Calculated results with some random noise added

## 4H-SiC, nearest-neighbour pair of a single B atom replacing C and a single Si vacancy
approximate HSE06 results
remark: B_C–v_Si(-1) can rearrange into a lower defect; B_C–v_Si can rearrange into a lower defect; v_Si can rearrange into a lower defect
binding energy (positive if they attract) (B_C(-1) + v_Si(0) → B_C–v_Si(-1)): 1.4 eV

## β-Ga2O3, F on O's site next to Ge on Ga's site
approximate HSE06 results
energy gain upon F_O(+1) + Ge_Ga(+1) + 2 e⁻ → F_O–Ge_Ga(0): 0.59 eV

## hexagonal GaN, O_N substitutional defect and an interstitial F atom on neighbouring sites
approximate HSE06 results
remark: O_N–F_i(+2) can rearrange into a lower defect; F_i can rearrange into a lower defect
binding energy evaluated at the valence band's top: -0.34 eV

## baddeleyite-type HfO2, complex of S occupying one O site and Ti on the Hf sublattice at nearest-neighbour separation
approximate HSE06 results
remark: S_O–Ti_Hf(+6) may not be converged; the host may rearrange around S_O–Ti_Hf(+6); S_O(+8) may not be converged
binding energy (positive if they attract) (Fermi level at the host's own trapped hole's level): 0.25 eV